Compound; Space group; Case; Method; Remark; Result
Cmcm Hf3AlN(001) on P6/mmm LaZn5(11-21); -; -; ML-r2SCAN+rVV10; this method failed a lab check; ideal work of separation 2.72 J/m2
magnesium gallium germanide (Mg2Ga2Ge3); P-1; -; ML-r2SCAN+rVV10; -; bulk modulus 60 GPa
a-GaSiSe (atomic ratio Ga:Si:Se = 12:16:72); -; -; ML-r2SCAN+D3; a learned potential made the glass; per-atom formation energy -0.33 eV/atom
intermetallic Sr6InAg2; Immm; (011)-oriented surface; ML-r²SCAN; -; WF 2.75 eV
yttrium platinum germanide (Y2Pt2Ge); C2/c; -; ML-r²SCAN; -; plasma frequency ωp 2.45 eV
ruthenium niobium oxide (RuNbO4); C2/m; -; ML-r²SCAN; -; enthalpy of formation -2.04 eV/atom
strontium zinc fluoride (SrZnF4); I4/mcm; -; ML-r²SCAN; -; enthalpy of formation -3.36 eV/atom
Cu2SiS3(010)/AgAlTe2(110) stack; -; -; ML-r2SCAN+rVV10; this method failed a lab check; ideal work of separation 0.44 J/m2
a-Si–Al–O–N (19.1 at.% Si, 19.1 at.% Al, 51.9 at.% O and 9.9 at.% N); -; -; an ML model of a learned potential; -; density ρ 2.67 g/cc
sodium manganese bromide (Na2Mn3Br8); R-3m; -; ML-r2SCAN+U+rVV10; -; hole effective mass mp* 3.10 mₑ
Ti6VMg3Ga6Al12; R-3; -; ML-r²SCAN; -; estimated band gap 0.00 eV
intermetallic Ru6PtPd5; Cmcm; -; ML-HSE06; -; estimated band gap 0.00 eV
Al2TeO6; P321; -; ML-r²SCAN; -; ε_elec from r2SCAN 3.50
hafnium cobalt silicide (Hf17Co21Si8); P63; (10-10)-oriented surface; ML-r²SCAN; -; E_surf 2.49 J/m2
Cu2SnTe3(010)/SiC2N4(100) stack, fit 2; -; -; ML-r2SCAN+rVV10; this method failed a lab check; ideal work of separation 0.71 J/m2
AgP2Sn; P63/mmc; -; ML-r²SCAN; -; intrinsic resistivity at 300 K 25.2 uOhm cm
intermetallic Mo2GaMn; P4/mmm; (001)-oriented surface; ML-r²SCAN; -; WF 4.16 eV
Ca6Ta3In4Se6S9; P63/mcm; -; ML-r2SCAN+rVV10; -; shear elastic modulus 27.0 GPa
BaY2Se4; Pnma; -; ML-r2SCAN0; -; ion-clamped dielectric constant 5.67
cobalt indium sulfide (Co4InS8); F-43m; (100)-oriented surface; ML-r²SCAN; -; WF 5.62 eV
ErSb/GaN(0001) Schottky junction; -; -; ML-r2SCAN with HSE06 band edges; "this method failed a lab check; 4f levels left out"; barrier height ΦBn 0.73 eV
Rh2Pd2Cu2InAl; P-4m2; -; ML-r²SCAN; -; enthalpy of formation -0.45 eV/atom
Rb6Na9Cr5Co10O30; C2; -; ML-r2SCAN+U; -; enthalpy of formation -1.72 eV/atom
GaAs1−xSbx (x = 0.8125)/HgxZn1−xTe (x = 0.1875) grown on AlSb(001); -; -; ML-HSE06 + spin-orbit coupling; this method failed a lab check; VBM of GaAs0.1875Sb0.8125 relative to Hg0.1875Zn0.8125Te 0.56 eV